Q: What does ML-r2SCAN+rVV10 give for InAlS2 [I-4m2] (remark: without LO-TO splitting)?
A: The ω_max(Γ) is 463 cm⁻¹.